## CsV3H3Cl4 (P-31c)
ML-r2SCAN+U+rVV10 results
hole mass: 21.6 m_e

## Ag2ScInTe4 (I-4)
ML-DFT-r2SCAN results
hole mass: 1.12 m_e

## Ba2VS3F2 (Pnma)
ML-DFT-r2SCAN results
hole mass: 15.6 m_e

## Ba2Cd3F10 (C2/c)
ML-r2SCAN+U results
hole mass: 8.8 m_e

## Sr2MgH6 (P-3)
ML-DFT-r2SCAN results
hole mass: 0.95 m_e

## RaGaSbO6 (P312)
ML-r2SCAN+U results
hole mass: 5.0 m_e

## BaZnSnF6 (P3)
ML-DFT-r2SCAN results
hole mass: 3.5 m_e

## Ge3InGaSe6 (R3)
ML-r2SCAN+rVV10 results
hole mass: 1.06 m_e

## Na3POS3 (Cmc21)
ML-DFT-r2SCAN results
hole mass: 3.24 m_e

## Co3Fe7SbO16 (P63mc)
ML-r2SCAN+U results
hole mass: 5.6 m_e

## In4Ge3C3N12 (P-1)
ML-r2SCAN+rVV10 results
hole mass: 2.62 m_e

## AuInP2S6 (Fdd2)
ML-DFT-r2SCAN results
hole mass: 2.44 m_e

## MnGe2F6 (P21/c)
ML-r2SCAN+U results
hole mass: 6.1 m_e

## BaSnV2O8 (P-3)
ML-DFT-r2SCAN results
hole mass: 3.7 m_e

## Ag3Cl5Sn (Cmmm)
ML-r2SCAN+U+rVV10 results
hole mass: 0.99 m_e

## KCaAs (P4/nmm)
ML-r2SCAN+rVV10 results
hole mass: 3.5 m_e

## K3La(AsO4)2 (P21)
ML-DFT-r2SCAN results
hole mass: 15.1 m_e

## KFeRu2S3O15 (P-1)
ML-r2SCAN+U results
hole mass: 7.3 m_e

## Mn4Ta2O9 (Pmma)
ML-r2SCAN+U results
hole mass: 7.3 m_e

## Rb3MnCl5 (I4/mcm)
ML-r2SCAN+U+rVV10 results
hole mass: 8.0 m_e

## CuCdScS3 (R3m)
ML-DFT-r2SCAN results
hole mass: 0.96 m_e

## Na4Zr2Nb2O11 (C2/c)
ML-DFT-r2SCAN results
hole mass: 4.0 m_e

## Ag2Te2O5 (R-3m)
ML-r2SCAN+rVV10 results
hole mass: 2.94 m_e

## Cs3Mg2PbF9 (P-3m1)
ML-DFT-r2SCAN results
hole mass: 4.0 m_e